Machine-learning estimates, not calculations

Within surrogate HSE06, a defect pair of Co replacing C and Ge replacing Si in 4H-SiC (remark: shallow levels aren't counted) is found to have a transition level above valence band (+1/0) of 1.3 eV.

A defect pair of Sc replacing Hf and Si replacing O in monoclinic HfO2 [P21/c, #14] was studied in ML-estimated HSE06 (remark: shallow levels aren't counted), where its transition level above valence band (+1/-1) equals 3.27 eV.